Approximate values from a learned model for materials that may not exist (not first-principles results).

We ran ML-r²SCAN+rVV10 on a dilute Ga solute in Sb (C2/m) and found that its heat of solution from its element is 0.17 eV. We ran ML-r2SCAN on a dilute Nb solute in Pt (platinum) (#225) and found that its heat of solution from its element is -3.55 eV. When a dilute Si solute in body-centered cubic molybdenum is calculated with ML-r2SCAN, the heat of solution from its element is -0.54 eV. When a dilute Zr solute in Bi (R-3m) is calculated with ML-r²SCAN+rVV10, the heat of solution from its element is 0.82 eV.